Machine-learning estimates, not calculations

We ran ML-r2SCAN on diffusing W interstitials with charge 0 in Y2O3 (bixbyite) and found that its long-range migration barrier is 2.04 eV.
We ran ML-estimated HSE06 on C_int, q = 0 in Sc2O3 [Ia-3] (bixbyite) and found that its long-range migration barrier is 2.45 eV.